ML estimates for known or invented materials

amorphous Ta86Mg14 oxide by ML-r²SCAN with HSE06's shift (remark: a learned potential made the glass; this method failed a lab check) -> predicted Tauc gap 4.70 eV
amorphous Si89Al11 oxynitride with 23% N by ML-r²SCAN with HSE06's shift (remark: a learned potential made the glass; this method failed a lab check) -> predicted Tauc gap 5.83 eV
amorphous In69Mg31 oxide by ML-r²SCAN with HSE06's shift (remark: a learned potential made the glass; this method failed a lab check) -> predicted Tauc gap 2.32 eV
amorphous Al30Ba26Hf23Zr21 oxide by ML-r²SCAN with HSE06's shift (remark: a learned potential made the glass; this method failed a lab check) -> predicted Tauc gap 5.45 eV
amorphous P18As16Ge11S55 by ML-r²SCAN with HSE06's shift (remark: a learned potential made the glass; this method failed a lab check) -> predicted Tauc gap 2.10 eV
glassy Mg₀.₈₃Ta₀.₁₇OxNy (N/(N+O) = 0.77) by ML-r²SCAN with HSE06's shift (remark: a learned potential made the glass; this method failed a lab check) -> predicted Tauc gap 3.10 eV
glassy Si₀.₆₇Ta₀.₃₃OxNy (N/(N+O) = 0.32) by ML-r²SCAN with HSE06's shift (remark: a learned potential made the glass; this method failed a lab check) -> predicted Tauc gap 3.78 eV
amorphous Ge18Sb23In33S26 by ML-r²SCAN with HSE06's shift (remark: a learned potential made the glass; this method failed a lab check) -> predicted Tauc gap 0.27 eV
glassy Ti₀.₅₅Ba₀.₂₁Nb₀.₁₆In₀.₀₈O₁.₈₃ by ML-r²SCAN with HSE06's shift (remark: a learned potential made the glass; this method failed a lab check) -> predicted Tauc gap 4.29 eV
glassy Al₀.₇₃Ba₀.₂₇O₁.₃₆₅ by ML-r²SCAN with HSE06's shift (remark: a learned potential made the glass; this method failed a lab check) -> predicted Tauc gap 5.44 eV
amorphous In31Ge15Se47Te7 by ML-r²SCAN with HSE06's shift (remark: a learned potential made the glass; this method failed a lab check) -> predicted Tauc gap 0.88 eV
glassy Al₀.₅P₀.₂₈Ba₀.₂₂O₁.₆₇ by ML-r²SCAN with HSE06's shift (remark: a learned potential made the glass; this method failed a lab check) -> predicted Tauc gap 6.39 eV